{"formula": "monolayer PtS2 on Al(110)", "xc": "ML-r²SCAN+rVV10 with HSE06 band edges", "remark": "this method failed a lab check", "n-SBH [eV]": 0.97}
{"formula": "monoclinic BBe2Ga3N22P10(001) surface", "sg": "P21, monoclinic", "xc": "ML-RPBE", "RPBE ΔE_ads(*N) [eV]": 1.58}
{"formula": "Pm-3m NbIr3(100) on C2/m Lu2Si2O7(010), fit 3", "xc": "ML-r²SCAN+rVV10", "remark": "this method failed a lab check", "interface separation energy [J m-2]": 1.82}
{"formula": "ThO2(110) (fluorite type)/Pd(001) interface", "xc": "ML-r²SCAN+rVV10", "remark": "this method failed a lab check", "work of interfacial separation per unit area [J m-2]": 1.42}